Machine-learning estimates, not calculations

At the surrogate r²SCAN+rVV10 level, Fm-3m GeTe(111) on I41/amd YVO4(100) shows a work of separation of 0.4 J/m².
According to surrogate r²SCAN+rVV10, a Ni2Si(101) (Pnma)/NdCd(111) (Pm-3m) stack has a work of separation of 2.9 J/m².
At the surrogate r²SCAN+rVV10 level, a Pb(100) (Fm-3m)/BeS(100) (F-43m) stack (remark: this method failed a lab check: work of separation) shows a work of separation of 0.6 J/m².
At the surrogate r²SCAN+rVV10 level, Fm-3m LaMg3(111) on I4/mmm Y2BiO2(001) shows a work of separation of 2.3 J/m².
At the surrogate r²SCAN+rVV10 level, a HfW2(110) (Fd-3m)/AlN(11-20) (P6_3mc) stack (remark: this method failed a lab check: work of separation) shows a work of separation of 2.8 J/m².
At the surrogate r²SCAN+rVV10 level, R32 Ni3Se2(01-12) on F-43m TmNiSb(100) (remark: this method failed a lab check: work of separation) shows a work of separation of 1.7 J/m².
At the surrogate r²SCAN+rVV10 level, Pm-3m MgAu(100) on Pbcn Mo2C(010) shows a work of separation of 2.9 J/m².
According to surrogate r²SCAN+rVV10, a Mo3Al2C(100) (P4_132)/V3Ge(100) (Pm-3n) stack has a work of separation of 4.9 J/m².
According to surrogate r²SCAN+rVV10, a Cr3C2(100) (Pnma)/In(101) (I4/mmm) stack has a work of separation of 2.6 J/m².
According to surrogate r²SCAN+rVV10, Fddd TiGe2(111) on Pm-3m TmAu(110) has a work of separation of 2.3 J/m².
At the surrogate r²SCAN+rVV10 level, Al(001)/YAlO3(001) (remark: this method failed a lab check: a work of adhesion's change between two substrates) shows a work of separation of 1.4 J/m².
According to surrogate r²SCAN+rVV10, Cmcm NbB(111) on Fd-3m LaRh2(110) has a work of separation of 4.5 J/m².
At the surrogate r²SCAN+rVV10 level, Ti(0001) on NaTaO3(010) (orthorhombic perovskite structure) (remark: this method failed a lab check: a work of adhesion's change between two substrates) shows a work of separation of 1.4 J/m².
At the surrogate r²SCAN+rVV10 level, a NiAl(110) (Pm-3m)/V5Si3(110) (I4/mcm) stack shows a work of separation of 3.8 J/m².
At the surrogate r²SCAN+rVV10 level, a LuVO4(100) (I4_1/amd)/Ac2O3(0001) (P-3m1) stack shows a work of separation of 1.4 J/m².
At the surrogate r²SCAN+rVV10 level, a SrV2O6(100) (Pnma)/Bi2GeTe4(0001) (R-3m) stack shows a work of separation of 0.2 J/m².
According to surrogate r²SCAN+rVV10, a FeCo(110) (Pm-3m)/Mg3Sb2(10-11) (P-3m1) stack (remark: this method failed a lab check: work of separation) has a work of separation of 1.9 J/m².
At the surrogate r²SCAN+rVV10 level, a Ru(10-11) (P6_3/mmc)/MnAs(10-11) (P6_3/mmc) stack shows a work of separation of 3.6 J/m².
According to surrogate r²SCAN+rVV10, a Pt2Si(101) (I4/mmm)/Hf2Si(211) (I4/mcm) stack has a work of separation of 3.5 J/m².
According to surrogate r²SCAN+rVV10, a CoAl(110) (Pm-3m)/NaCl(100) (Fm-3m) stack (remark: this method failed a lab check: work of separation) has a work of separation of 0.3 J/m².
At the surrogate r²SCAN+rVV10 level, In(101)/BaWO4(101) (remark: this method failed a lab check: a work of adhesion's change between two substrates) shows a work of separation of 0.4 J/m².
According to surrogate r²SCAN+rVV10, Li(110)/Ti-ended Ti3SiC2(0001) (remark: this method has passed no lab check, and failed one on pairs that react) has a work of separation of 1.9 J/m².
According to surrogate r²SCAN+rVV10, Zn(0001)/corundum-structured Ga2O3(11−20) (remark: this method failed a lab check: a work of adhesion's change between two substrates) has a work of separation of 0.7 J/m².
At the surrogate r²SCAN+rVV10 level, Au(111)/Si2N2O(010) (remark: this method failed its lab check) shows a work of separation of 1.2 J/m².
At the surrogate r²SCAN+rVV10 level, a C(0001) (P6_3/mmc)/ZrIr3(111) (Pm-3m) stack shows a work of separation of 0.7 J/m².
According to surrogate r²SCAN+rVV10, Pnma LaLuO3(100) on Fm-3m Rb2Se(110) has a work of separation of 0.9 J/m².
At the surrogate r²SCAN+rVV10 level, Fm-3m KF(100) on P-3m1 SrZn2As2(10-11) shows a work of separation of 0.4 J/m².
At the surrogate r²SCAN+rVV10 level, a Nb(100) (Im-3m)/LaMg3(100) (Fm-3m) stack shows a work of separation of 2.7 J/m².
According to surrogate r²SCAN+rVV10, a NbGa3(001) (I4/mmm)/TbTe(100) (Fm-3m) stack has a work of separation of 1.6 J/m².
At the surrogate r²SCAN+rVV10 level, a TaN(11-20) (P-6m2)/YbHg(111) (Pm-3m) stack shows a work of separation of 2.4 J/m².
According to surrogate r²SCAN+rVV10, a Pt2Si(112) (I4/mmm)/Pd(100) (Fm-3m) stack has a work of separation of 3.7 J/m².
According to surrogate r²SCAN+rVV10, an Y3Ge5(011) (Fdd2)/LaRh(010) (Cmcm) stack has a work of separation of 2.2 J/m².